La2MgZnB2Se4O16 (P-1) | ML-r2SCAN and HSE06 | total (electronic + ionic) dielectric constant 10.1
C (No. 194), dilute solid solution of bismuth | ML-r2SCAN+rVV10 | solution enthalpy referenced to the pure solute element 7.61 eV
Ti4ZnCa2 (No. 140) | ML-DFT (r2SCAN) | ΔEf 0.06 eV atom⁻¹
monolayer Sb2Te3 on Pb(111) | ML-r2SCAN+rVV10 with HSE06 band edges (remark: this method failed a lab check) | n-type Schottky barrier -0.25 eV